Estimates, from a fitted model

LiCaZr2F11 (I4/m, no. 87) — ML-estimated volume per atom: 13.29 Å³ per atom